ML-r2SCAN with HSE06 band edges predicts that a F-for-O substitution (F_O) in Mg6TiO8 (Fm-3m) (optimal growth conditions for forming the defect) (remark: further charges may be stable) has a formation energy (EF = Eg/2) of -0.68 eV.

ML-r2SCAN predicts that amorphous Si0.42Ta0.33Sr0.25O1.915 (remark: a learned potential made the glass) has a static dielectric constant of 10.1.

ML-r2SCAN gives Be2Al3As3Te2 (R3m) an isotopically pure average lattice thermal conductivity at 300 K (r2SCAN, BTE) of 45 W/m·K.

ML-r2SCAN gives Zr2TiC6 (P6/mmm) a predicted band gap Eg of 0.00 eV.